At the ML-r2SCAN+rVV10 level, non-crystalline Y0.43Zr0.31Al0.26O1.66 (remark: a learned potential made the glass) shows a formation energy of -3.65 eV atom⁻¹.
According to ML-r2SCAN+rVV10, amorphous Ge19P5Se58Te18 (remark: a learned potential made the glass) has a formation energy of -0.09 eV atom⁻¹.